Learned estimates of DFT results

| crystal | space group | method | predicted bandgap energy [eV] |
|---|---|---|---|
| CuHgZnBr5 | Pnma | ML-DFT-HSE06 | 2.08 |
| HfTi3Te7Se | #15 | ML-DFT-HSE06 | 0.00 |
| CoPtGa2O6 | #55 | ML-DFT-HSE06 | 2.82 |
| Ba2LiIn2AgTe4 | #2 | ML-DFT-HSE06 | 1.42 |